Predictions of a model fitted to DFT for known or invented materials (not calculations)

[ML-r2SCAN on a learned potential's paths] BiCu3N (Cc, No. 9), Cu vacancy (Vac(Cu)) diffusion, ion charge: 2, path: the easiest: migration barrier = 0.55 eV
[ML-HSE06 on a learned potential's paths] barium diselenite (P21/c, No. 14), O vacancy (Vac(O)) diffusion, ion charge: 2, path: the easiest: migration barrier = 0.55 eV
[ML-HSE06 on a learned potential's paths] ThCN (C2/m, No. 12), C(i) migration, ion charge: 1, path: the easiest: migration barrier = 0.85 eV
[ML-r2SCAN+rVV10 on a learned potential's paths] Au2BaCsSb2 (P-3m1, No. 164), Ba(i) migration, path: the easiest: migration barrier = 0.77 eV
[ML-HSE06 on a learned potential's paths] Cs3BAsP (Cc, No. 9), B vacancy (Vac(B)) diffusion, ion charge: 3, path: the easiest: migration barrier = 1.09 eV
[ML-HSE06 on a learned potential's paths] Ca2HgO3 (Cm, No. 8), Ca(i) migration, ion charge: 2, path: the easiest: migration barrier = 0.47 eV
[ML-r2SCAN on a learned potential's paths] SrPbO3 (R-3m), O migration by the vacancy mechanism, path: the easiest: migration barrier = 0.65 eV
[ML-HSE06 on a learned potential's paths] GaCu3Se4 (Pmn21, No. 31), Cu vacancy (Vac(Cu)) diffusion, ion charge: 1, path: the easiest: migration barrier = 0.74 eV
[ML-r2SCAN on a learned potential's paths] zinc germanium phosphide (I-42d, No. 122), Zn(i) migration, ion charge: 2, path: the easiest: migration barrier = 0.39 eV
[ML-r2SCAN on a learned potential's paths] BaHfSn3O9 (P-6c2), Ba migration by the vacancy mechanism, charge: 2, path: the easiest: migration barrier = 1.91 eV
[ML-r2SCAN+rVV10 on a learned potential's paths] barium selenide (Fm-3m, No. 225), Se vacancy (Vac(Se)) diffusion, ion charge: -2, path: the easiest: migration barrier = 1.60 eV
[ML-HSE06 on a learned potential's paths] Pb3O2Br2 (C2/m), O migration by the interstitial mechanism, charge: 2, path: the easiest: migration barrier = 0.62 eV
[ML-r2SCAN on a learned potential's paths] La2SnO4 (Pnma, No. 62), O vacancy (Vac(O)) diffusion, ion charge: -2, path: the easiest: migration barrier = 0.51 eV
[ML-r2SCAN on a learned potential's paths] Ge3Sb2O9 (P63/m, No. 176), Ge vacancy (Vac(Ge)) diffusion, ion charge: 2, path: the easiest: migration barrier = 1.56 eV
[ML-r2SCAN on a learned potential's paths] Ga6Ge5 (R-3c, No. 167), Ge vacancy (Vac(Ge)) diffusion, path: the easiest: migration barrier = 0.86 eV
[ML-r2SCAN on a learned potential's paths] Ti7LuN8 (Fm-3m, No. 225), N vacancy (Vac(N)) diffusion, path: the easiest: migration barrier = 3.43 eV
[ML-r2SCAN+rVV10 on a learned potential's paths] In4SbAs3 (P-43m, No. 215), As(i) migration, path: the easiest: migration barrier = 0.59 eV
[ML-r2SCAN on a learned potential's paths] Zr3Sc3Cr2Co2Ge6 (Cmcm), Zr migration by the interstitial mechanism, path: the easiest: migration barrier = 1.12 eV
[ML-HSE06 on a learned potential's paths] Na3InO3 (P-1), O migration by the vacancy mechanism, charge: -2, path: the easiest: migration barrier = 0.82 eV
[ML-r2SCAN on a learned potential's paths] In3Ce (P63/mmc, No. 194), In vacancy (Vac(In)) diffusion, path: the easiest: migration barrier = 0.42 eV
[ML-r2SCAN+U on a learned potential's paths] nickel orthosilicate (Imma, No. 74), Ni vacancy (Vac(Ni)) diffusion, ion charge: 2, path: the easiest: migration barrier = 0.91 eV
[ML-HSE06 on a learned potential's paths] copper tungstate (I41/a, No. 88), Cu vacancy (Vac(Cu)) diffusion, ion charge: 2, path: the easiest: migration barrier = 1.48 eV
[ML-r2SCAN on a learned potential's paths] V2SrBaO7 (Pnma, No. 62), Sr vacancy (Va(Sr)) diffusion, ion charge: 2, path: the easiest: migration barrier = 1.59 eV
[ML-HSE06 on a learned potential's paths] tetragonal zinc orthotitanate, Zn(i) migration, ion charge: 2, path: the easiest: migration barrier = 0.22 eV
[ML-r2SCAN on a learned potential's paths] PtTi2Si3 (C2221, No. 20), Si vacancy (Vac(Si)) diffusion, path: the easiest: migration barrier = 0.47 eV
[ML-r2SCAN on a learned potential's paths] Ni3Nb2ZrP3 (P-6m2, No. 187), P vacancy (Vac(P)) diffusion, path: the easiest: migration barrier = 1.95 eV
[ML-r2SCAN on a learned potential's paths] Au2Ag3Pd4 (C2/m, No. 12), Ag vacancy (Vac(Ag)) diffusion, path: the easiest: migration barrier = 0.86 eV
[ML-r2SCAN on a learned potential's paths] Sc2B (P42/mnm, No. 136), B vacancy (Vac(B)) diffusion, path: the easiest: migration barrier = 2.32 eV
[ML-r2SCAN on a learned potential's paths] strontium molybdate (I41/a, No. 88), O vacancy (Vac(O)) diffusion, ion charge: -2, path: the easiest: migration barrier = 0.70 eV
[ML-r2SCAN on a learned potential's paths] HfTi7N8 (Fm-3m, No. 225), N vacancy (Vac(N)) diffusion, path: the easiest: migration barrier = 3.35 eV
[ML-r2SCAN on a learned potential's paths] scandium nitride (Fm-3m, No. 225), Sc vacancy (Vac(Sc)) diffusion, ion charge: 3, path: the easiest: migration barrier = 3.38 eV
[ML-r2SCAN+rVV10 on a learned potential's paths] InZrS2 (P3m1), In migration by the vacancy mechanism, path: the easiest: migration barrier = 0.47 eV